# Machine-learning estimates for known or invented materials

We ran ML-r2SCAN on crystalline WC on an a-SiO$_2$ substrate (remark: a learned potential made the glass; this method failed a lab check) and found that its effective work function of the metal on the dielectric is 4.2 eV. When Ti$_3$Al on an a-ZrO$_2$ substrate is calculated with ML-r2SCAN (remark: a learned potential made the glass; this method failed a lab check), the effective work function of the metal on the dielectric is 3.8 eV.